Estimated by a model fitted to DFT

ML-DFT-HSE06 gives Sn on La's site next to interstitial La in rhombohedral LaAlO3 [R-3c] a binding energy (energy cost of separating the pair) for $\mathrm{Sn_{La}}$ (q = -1) + $\mathrm{La_{i}}$ (q = +2) -> ($\mathrm{Sn_{La}}$–$\mathrm{La_{i}}$) (q = +1) of 1.61 eV.

ML-DFT-HSE06 predicts that the Be-O pair ($\mathrm{Be_{Hf}}$–$\mathrm{O_{i}}$) in m-hafnium dioxide has a binding energy (energy cost of separating the pair) for $\mathrm{Be_{Hf}}$ (q = -2) + $\mathrm{O_{i}}$ (q = -2) -> ($\mathrm{Be_{Hf}}$–$\mathrm{O_{i}}$) (q = -4) of -0.3 eV.